Estimated by a model fitted to DFT

Calculations on a vacancy of O next to interstitial C in cubic Sc2O3 in Ia-3 with surrogate HSE06 yield a neutral binding energy of 2.99 eV. With surrogate HSE06, we obtain for Zn on Ga's site next to interstitial Na in β-Ga2O3 a fixed-charge binding energy (q = 0) of 0.72 eV. With ML-predicted HSE06, we obtain for an interstitial Li atom and interstitial Co on neighbouring sites in 4H-SiC in P63mc a fixed-charge binding energy for Co_i(+1) + Li_i(+1) → Co_i–Li_i(+2) of -0.08 eV. Calculations on Sn at a site normally held by In adjacent to a single Ca atom replacing In in bixbyite In2O3 with ML-predicted HSE06 yield a neutral complex dissociation energy of 2.46 eV. With surrogate DFT-HSE06, we obtain for Ge on Si's site next to interstitial vanadium (V, which isn't a vacancy) in diamond cubic Si in Fd-3m a binding energy of the complex (isolated defects minus complex) for Ge(Si)⁰ + vanadium(i)⁺ → (Ge(Si)-vanadium(i))⁺ of 0.06 eV. With ML-HSE06, we obtain for Zr on the Zn sublattice adjacent to one Ga atom in place of a host Zn atom in zinc-blende ZnSe a binding energy (positive if they attract) (Ga_Zn(+1) + Zr_Zn(+2) → Ga_Zn–Zr_Zn(+3)) of -0.56 eV. Calculations on a complex of Ga on the W site and a W vacancy in 2H-WSe2 in P63/mmc with ML-estimated HSE06 yield a binding energy for E_F pinned at mid-gap of 0.57 eV. Calculations on Sr on Al's site next to a vacancy of O in α-Al2O3 in R-3c with estimated HSE06 yield a binding energy (positive if they attract) (Fermi level at the valence band's top) of 1.35 eV. Calculations on the 1NN complex of Li occupying one Ga site with Na at an interstitial site in wurtzite GaN with ML-predicted HSE06 yield an association energy for Li_Ga(0) + Na_i(+1) → Li_Ga–Na_i(+1) of 0.62 eV. Calculations on a nearest-neighbor pair of tin in place of one germanium atom and nitrogen replacing a germanium atom in zinc-blende SiGe in F-43m (an ordered alloy) with ML-HSE06 yield a fixed-charge binding energy (q = +1) of 0.21 eV. With ML-estimated HSE06, we obtain for the O_i defect immediately neighbouring P substituting for As in zinc-blende AlAs a neutral complex dissociation energy of 0.35 eV. Calculations on the Hf_i defect next to interstitial N in m-HfO2 with estimated HSE06 yield a binding energy at E_F = the conduction band's bottom of 0.43 eV. With surrogate HSE06, we obtain for C in place of one O atom paired with a vacancy on the O site in wurtzite ZnO in P63mc a binding energy (attraction positive) for C_O(0) + v_O(0) → C_O–v_O(0) of 0.39 eV. With surrogate HSE06, we obtain for Li at an interstitial site next to F occupying one N site in BN in F-43m a binding energy (positive if they attract) (F_N(+1) + Li_i(+1) → F_N–Li_i(+2)) of -0.38 eV. With ML-predicted HSE06, we obtain for B substituting for Zr next to Na on the Zr site in monoclinic ZrO2 a complex binding energy, B_Zr(-1) + Na_Zr(-1) → B_Zr–Na_Zr(-2) of 1.24 eV. Calculations on a H_i interstitial beside Ge substituting for Mg in rock-salt MgO with ML-estimated HSE06 yield a pair binding energy at total charge +1 of 1.34 eV. Calculations on Be occupying one La site next to C occupying one La site in hexagonal La2O3 in P-3m1 with ML-predicted HSE06 yield a complex binding energy, Be_La(+1) + C_La(+1) → Be_La–C_La(+2) of 1.1 eV. Calculations on a single Na atom replacing Ce paired with Sn substituting for Ce at nearest-neighbour distance in ceria (CeO2) in Fm-3m with ML-HSE06 yield a binding energy (positive if they attract) (between neutral defects) of 0.63 eV. Calculations on a complex of Fe at a Hf site and La substituting for Hf in HfZrO4 in Pc (an ordered alloy) with ML-HSE06 yield a binding energy (positive if they attract) (between neutral defects) of 0.61 eV. Calculations on As on Te's site next to Cl on Te's site in ZnTe in F-43m with ML-HSE06 yield a complex binding energy for total charge 0 of 0.46 eV. Calculations on the Br_N substitutional defect directly beside a single C atom replacing N in 2H-AlN with estimated HSE06 yield an energy lowering upon pairing, Br_N(+2) + C_N(0) → Br_N–C_N(+2) of 0.31 eV. Calculations on the Cl_O-W_Y pair in bixbyite Y2O3 with surrogate HSE06 yield a fixed-charge binding energy (q = -3) of 1.62 eV. Calculations on the nearest-neighbour configuration of a vacancy left by a missing O atom and Ca at a site normally held by Ge in alpha-quartz GeO2 in P3121 with ML-HSE06 yield an equilibrium binding energy at mid-gap of 3.45 eV. Calculations on interstitial nitrogen beside chlorine in place of one sulfur atom in cubic ZnS with ML-predicted HSE06 yield a binding energy (positive if they attract) (Cl_S(+1) + N_i(+1) → Cl_S–N_i(+2)) of -0.4 eV. Calculations on interstitial O beside Ga replacing a Ge atom in diamond-cubic Ge in Fd-3m with ML-HSE06 yield a binding energy (positive if they attract) (Ga_Ge(-1) + O_i(0) → Ga_Ge–O_i(-1)) of 0.12 eV. Calculations on C on O's site next to Te on O's site in quartz (SiO2) in P3221 with surrogate HSE06 yield an association energy for C_O(0) + Te_O(0) → C_O–Te_O(0) of 1.6 eV. With ML-estimated HSE06, we obtain for a missing oxygen atom beside substitutional boron on the tin sublattice in litharge-type SnO an energy lowering upon pairing, B_Sn(+1) + v_O(0) → B_Sn–v_O(+1) of 0.81 eV. Calculations on the nearest-neighbour pair of a vacancy on the Si sublattice and Li substituting for Si in beta-Si3N4 in P63/m with ML-HSE06 yield a binding energy (attraction positive) for Li_Si(+1) + v_Si(0) → Li_Si–v_Si(+1) of 2.56 eV. Calculations on C on Ga's site next to F on As's site in cubic GaAs with estimated HSE06 yield a pair binding energy (C_Ga(-1) + F_As(0) → C_Ga–F_As(-1)) of 2.03 eV. Calculations on a single Ni interstitial in the first coordination shell of one Mn atom in place of a host Mo atom in bulk 2H-MoS2 with ML-predicted HSE06 yield a stabilization energy of the pair in Mn_Mo(-1) + Ni_i(0) → Mn_Mo–Ni_i(-1) of 0.31 eV. Calculations on the nearest-neighbour configuration of Fe occupying one Ga site and Fe occupying one In site in In0.5Ga0.5As, with In and Ga in alternate (001) planes (the real alloy is mostly random) with ML-predicted HSE06 yield a neutral-state association energy of 0.28 eV. Calculations on a K atom occupying an In site next to Sn at an In site in cubic InP in F-43m with ML-HSE06 yield a binding energy (positive if they attract) (K_In(-1) + Sn_In(+1) → K_In–Sn_In(0)) of 0.49 eV.